# ML estimates for real and hypothetical materials (not simulated directly)

We ran ML-r²SCAN+rVV10 on a dilute Se solute in Sn [C2/m] and found that its heat of solution with respect to the pure elemental solute is -0.18 eV.
When C12H26Br2CaN6O8 [P-1, No. 2] is calculated with ML-r²SCAN+rVV10, the hole effective mass is 11.3 m₀.